Estimates, from a fitted model

For each compound: ML-estimated thermal conductivity [W/(m K)]; ML-estimated linear thermal expansivity [×10⁻⁶ K⁻¹]; ML-estimated formation enthalpy [eV/atom]; ML-estimated shear modulus [GPa]
FeLiS2 = 7.7 13.6 -0.92 16
BeSiSb2 = 37.7 5.6 -0.01 43
Al2PAs = 30.1 4.0 -0.71 46
BaLuHO3 = 2.15 12.3 -2.96 45
MoS3 (molybdenum trisulphide) = 7.9 14.1 -0.64 23
CsNa2I3 (Pnma, No. 62) = 0.58 45.1 -1.58 6.5
MnSm3GaS8Se = 1.06 10.3 -1.63 30
Cu0.6392Li0.0408Ag0.3InTe2 (I-42d, No. 122) = 1.50 8.7 -0.33 17